Within ML-r2SCAN+rVV10, β-Ta2N (10-10) on a tetragonal Tb2O2Te (101) substrate (remark: this method failed a lab check) is found to have a work of interfacial separation of 1.98 J m⁻².

Within ML-r2SCAN, barium gadolinium fluoride (Fmm2, No. 42) is found to have an optical dielectric constant of 2.49.

Within ML-r2SCAN+U, Ag4MoO5 (I-4, No. 82) is found to have a modulus of elasticity in shear of 6.8 GPa.

1L-HfS2 supported on Cu (111) was studied in ML-r2SCAN+rVV10, where its Wad (unrelaxed) equals 0.96 J m⁻².

The (311) surface plane of Ti2AlIn9FePt15 (F-43m, No. 216) was studied in ML-RPBE, where its energy of sulfur adsorption with the revised Perdew–Burke–Ernzerhof (RPBE) functional equals -1.45 eV.

Within ML-r2SCAN+rVV10 with HSE06 band edges, monoclinic HfO2 (10-1) contacted by cubic LaSb (100) (remark: this method failed a lab check) is found to have an electron Schottky barrier of 1.68 eV.

InTi3S6 (R-3) was studied in ML-r2SCAN, where its modulus of elasticity in shear equals 21.2 GPa.

Within ML-r2SCAN, Rh4PtAl5 (P4/mmm, No. 123) is found to have a predicted Eg of 0.00 eV.